Formula & Method & Work of separation without relaxation [J/m^2] \\
\hline
monolayer MoS2 on Ti2CCl2 & ML-r2SCAN+rVV10 & 0.30 \\
Au (100)/1L WSe2 junction & ML-r2SCAN+rVV10 & 0.70 \\
Cu (100)/1L BiOBr junction & ML-r2SCAN+rVV10 & 0.50 \\
Co (0001)/1L WSSe (S side down) junction & ML-r2SCAN+rVV10 & 1.12 \\
monolayer MoS2 on Cd(0001) & ML-r2SCAN+rVV10 & 0.49 \\
monolayer ZrNCl on Sb(01-12) & ML-r2SCAN+rVV10 & 0.27 \\
monolayer BiOBr on Ru(10-11) & ML-r2SCAN+rVV10 & 0.65 \\
PdTe2/1L GaS junction & ML-r2SCAN+rVV10 & 0.22 \\
Ag (100)/1L HfS2 junction & ML-r2SCAN+rVV10 & 0.78 \\
Ag (100)/1L MoTe2 junction & ML-r2SCAN+rVV10 & 0.79 \\
monolayer α-In2Se3 (octahedral In down) on AuAl2(111) & ML-r2SCAN+rVV10 & 1.39 \\
In (001)/1L SnS junction & ML-r2SCAN+rVV10 & 0.47 \\
As (01-12)/1L SnS2 junction & ML-r2SCAN+rVV10 & 0.33 \\
Ru (0001)/1L PdSe2 junction & ML-r2SCAN+rVV10 & 3.44 \\
Rh (100)/1L α-In2Se3 (octahedral In down) junction & ML-r2SCAN+rVV10 & 3.63 \\
Cd (10-10)/1L ZrSe3 junction & ML-r2SCAN+rVV10 & 0.72 \\